Estimates from a network trained on simulations for real and hypothetical materials (not calculations).

Formula	Functional	Remark	Work of separation [J/m^2]
ZnGeAs₂(110)/SrO(100) junction	ML-r2SCAN+rVV10	this method failed a lab check	0.50
Ta₃Al₂C(100)/Sr₂Ta₂O₇(010) junction, coincidence cell 2	ML-r2SCAN+rVV10	this method failed a lab check	1.64
TaN(101̄1) (P6̄2m)/InP(110) junction	ML-r2SCAN+rVV10	this method failed a lab check	1.62
I-42d CuGaS2(101) on Pa-3 PdAs2(110)	ML-r2SCAN+rVV10	this method failed a lab check	0.96
IrO₂(100)/Bi₂Ti₄O₁₁(201) junction	ML-r2SCAN+rVV10	this method failed a lab check	1.47
BaPd(010)/HfS₂(0001) junction	ML-r2SCAN+rVV10	this method failed a lab check	1.02
SnTe(110)/rhombohedral InSe(0001) junction	ML-r2SCAN+rVV10	this method failed a lab check	0.28
BaTe₃(100)/CuGaSe₂(110) junction	ML-r2SCAN+rVV10	this method failed a lab check	0.36
RbLaSe₂(0001)/SrMg₂As₂(0001) junction	ML-r2SCAN+rVV10	this method failed a lab check	0.19
NbIr(101)/B₄C(010) junction	ML-r2SCAN+rVV10	this method failed a lab check	4.34
LaPt₂(100)/ScB₁₂(110) junction	ML-r2SCAN+rVV10	this method failed a lab check	3.57
HoRh(110)/Bi₂Al₄O₉(100) junction	ML-r2SCAN+rVV10	this method failed a lab check	2.35
Im-3m Ta(110) on Fm-3m Ca(111)	ML-r2SCAN+rVV10	this method failed a lab check	2.19
Fm-3m Al(111) on I-42d CuInS2(101), fit 2	ML-r2SCAN+rVV10	this method failed a lab check	1.00
AlP(110)/Pd(100) junction	ML-r2SCAN+rVV10	this method failed a lab check	3.10
Pm-3m HoRh(110) on Fm-3m Al(111)	ML-r2SCAN+rVV10	this method failed a lab check	2.78
F-43m CdS(110) on F-43m LiAlGe(100)	ML-r2SCAN+rVV10	this method failed a lab check	1.26
Co₂FeAl(111)/PtSe₂(0001) junction	ML-r2SCAN+rVV10	this method failed a lab check	2.07
CdO(100)/CuInS₂(101) junction	ML-r2SCAN+rVV10	this method failed a lab check	0.73
Au₂O₃(010)/TeO₂(100) junction	ML-r2SCAN+rVV10	this method failed a lab check	1.15
NbTe₄(100)/Y₂C(0001) junction	ML-r2SCAN+rVV10	this method failed a lab check	2.35
RbSmO₂(101̄4)/InAs(110) junction	ML-r2SCAN+rVV10	this method failed a lab check	0.50
hexagonal MoTe₂(0001)/ZrGeTe₄(010) junction	ML-r2SCAN+rVV10	this method failed a lab check	0.23
Fm-3m RbCl(100) on P-3m1 Ho2O2Se(0001)	ML-r2SCAN+rVV10	this method failed a lab check	0.29